Surrogate-model predictions

With surrogate r2SCAN+rVV10, we obtain for I4/mmm WSi2(001) on Pm-3m NdHg(111) a work of separation of 2.68 J/m². With surrogate r2SCAN+rVV10, we obtain for a TaN (10-10) (P-6m2)/Zr (10-11) stack a work of separation of 3.79 J/m². With surrogate r2SCAN+rVV10, we obtain for a PdHg (101)/CuSbS2 (001) stack (remark: this method failed a lab check: work of separation) a work of separation of 0.99 J/m². Calculations on R-3m CsICl2(10-11) on P4/nmm TmOI(001) with surrogate r2SCAN+rVV10 yield a work of separation of 0.15 J/m². Calculations on a VTc (110)/ZnSnSb2 (110) stack with surrogate r2SCAN+rVV10 (remark: this method failed a lab check: work of separation) yield a work of separation of 2.44 J/m². With surrogate r2SCAN+rVV10, we obtain for Nb (110) in contact with Sr-terminated SrZrO3 (101) (remark: this method failed a lab check: a work of adhesion's change between two substrates) a work of separation of 1.22 J/m². With surrogate r2SCAN+rVV10, we obtain for an AlInAs2 (100) [zincblende (110)]/Cu2ZnSiTe4 (001) stack a work of separation of 0.51 J/m². Calculations on a Ni3N (11-21)/YCu5 (10-10) stack with surrogate r2SCAN+rVV10 yield a work of separation of 3.66 J/m².